tetragonal V5Ba5O13 [#83] by ML-r²SCAN+U → K0 122 GPa
SrCuSi4O10 [P4/ncc] by ML-r²SCAN+U → enthalpy of formation -2.91 eV per atom
orthorhombic Na3Cs2B3 [#64] by ML-r²SCAN → estimated Eg 0.00 eV
tetragonal Fe6Mn9Ca5S16O24 [#83] by ML-HSE06 → estimated Eg 0.32 eV